Approximate values from a learned model for real and hypothetical materials.

ZnMnCo2O6 (zinc manganese cobalt oxide) [#146]; ML-HSE06 hybrid DFT; clamped-ion dielectric permittivity ε(∞): 6.56
a-Ti0.7Hf0.3S2/gallium nitride interface; ML-r²SCAN with hybrid band edges (remark: a learned potential made the glass; this method failed a lab check); conduction-edge offset (Ti0.7Hf0.3S2 relative to GaN): 0.61 eV
BaIr2Si9 [C2/c]; ML-r2SCAN meta-GGA; hole effective mass m_p*: 0.37 m0
1L-PdSe2 contacted by titanium carbide (100); ML-r²SCAN+rVV10 with HSE06 band edges (remark: this method failed a lab check); n-type Schottky barrier: 0.93 eV
In3CrO6 [R-3]; ML-r²SCAN+U; hole effective mass m_p*: 6.5 m0
Pbcn Rh2O3(100) on Pnna BiNbO4(010); ML-r²SCAN+rVV10 (remark: this method failed a lab check); work of interfacial separation: 1.52 J m⁻²
glassy Ga–As–Se (38 at.% Ga, 7 at.% As and 55 at.% Se); ML-r2SCAN meta-GGA (remark: a learned potential made the glass); static dielectric constant: 11.7
CdY2SiTe4 [#121], substitutional Ni impurity at the Y site (Ni_Y); ML-r²SCAN+rVV10 with HSE06 band edges (remark: further charges may be stable); (+1/0) defect level above the top of the valence band: 0.10 eV